Learned estimates of DFT results for materials that may not exist (not first-principles results).

ML-DFT-r2SCAN predicts that Na9Ta3Al7O20 [Cmcm] has an elastic constant C33 of 184 GPa.
ML-r²SCAN+rVV10 predicts that PbCa2Br6 [P-31m] has a density-of-states mass md* for holes of 1.31 m_0.
ML-r²SCAN+rVV10 predicts that C14H26N4O8S [P1] has a mean atomic volume of 8.41 Å³ per atom.
ML-DFT-r2SCAN predicts that Zr6ZnC4 [Cmcm] has a mass density of 6.56 g/cm^3.
ML-r²SCAN+rVV10 predicts that Na6Li12At3I10Br5 [P1] (for T = 300 K) has a median vg (heat carriers) of 1.24 km s⁻¹.
ML-DFT-r2SCAN predicts that Ba4Th3O10 [I4/mmm] has a band gap Eg neglecting spin-orbit coupling (r2SCAN) of 3.85 eV.
ML-DFT-r2SCAN predicts that WRuPtZn [I-4m2] has an absorptive part of the interband relative permittivity at 0.75 eV of 40.4.
ML-DFT-r2SCAN predicts that a neutral Te vacancy in Li2NiGe3Te8 [P4332] has a vacancy-induced change in total magnetic moment of 0.002 μ_B.
ML-r²SCAN+SOC gives KTaSiO5 [C2/c] an energy separation of the spin-split conduction bands of 0.0 meV.
ML-DFT-r2SCAN predicts that MnTiGe [I4/mmm] has a B/G ratio of 1.51.
ML-PBE0 predicts that Fe2CoSi3NF23 [Cm] has a magnetic energy difference ΔE = E_other − EFM (lowest-energy other order) of -15 meV per magnetic atom.
ML-r²SCAN+rVV10 and r²SCAN gives MgCd2ZnS4 [I-4] a m* (hole polaron) of 1.23 m_0.
ML-r²SCAN+rVV10 predicts that C2H12F5N6Ta [C2/m] has a cohesion energy of 4.35 eV per atom.
ML-DFT-r2SCAN gives PdZrO4 [I41md] an estimated Eg (direct) of 1.03 eV.
ML-DFT-r2SCAN predicts that Sc10CuSi2Pt8 [F-43m] has an absorptive part of the interband relative permittivity at 3 eV of 7.66.
ML-DFT-r2SCAN predicts that Na2La2Ti5In2O17 [I4/mmm] has an electron polaron binding energy of 201 meV.